Estimates for ideal, clean interfaces

formula & functional & remark & result \\
\hline
interface between vanadium(110) and O-ended PtCoO2(0001) & surrogate r²SCAN+rVV10 & this method has passed no lab check, and failed one on pairs that react & ideal work of separation (W_sep) 6.21 J/m^2 \\
interface between gallium(010) and ditungsten carbide (101) & surrogate r²SCAN+rVV10 & this method has passed no lab check, and failed one on pairs that react & ideal work of separation (W_sep) 3.07 J/m^2 \\
R-3m Y2C(0001) on Imma MgB7(001) & surrogate r²SCAN+rVV10 & this method failed a lab check: work of separation & separation work 2.79 J/m^2 \\
R-3m CdCN2(11-20) on Pmn21 Cu2HgSiS4(010) & surrogate r²SCAN+rVV10 & - & separation work 0.57 J/m^2 \\
silver iodide (110) with a barium oxide (100) overlayer & surrogate r²SCAN+rVV10 & - & separation work 0.48 J/m^2 \\
Zr5Te6(10-11) with an erbium antimonide (100) overlayer & surrogate r²SCAN+rVV10 & - & separation work 0.66 J/m^2 \\
CsCuO(110) with an yttrium platinum antimonide (110) overlayer & surrogate r²SCAN+rVV10 & - & separation work 0.41 J/m^2 \\
manganese arsenide (10-10) with a thorium monophosphide (100) overlayer & surrogate r²SCAN+rVV10 & - & separation work 1.27 J/m^2 \\
sodium fluoride (100) with a Ta3Al2C(100) overlayer & surrogate r²SCAN+rVV10 & this method failed a lab check: work of separation & separation work 0.98 J/m^2 \\
AgLaOS(102) with a SrGa4(112) overlayer & surrogate r²SCAN+rVV10 & this method failed a lab check: work of separation & separation work 1.01 J/m^2 \\
lutetium niobate (010) with a zinc diphosphide (001) overlayer & surrogate r²SCAN+rVV10 & - & separation work 0.78 J/m^2 \\
cubic strontium zirconate (100) with a V3B4(112) overlayer & surrogate r²SCAN+rVV10 & this method failed a lab check: work of separation & separation work 1.39 J/m^2 \\